Surrogate-model predictions

[surrogate HSE06] wurtzite GaN in P63mc, C on N's site next to interstitial N: complex binding energy, C_N(-1) + N_i(0) → C_N–N_i(-1) = 0.4 eV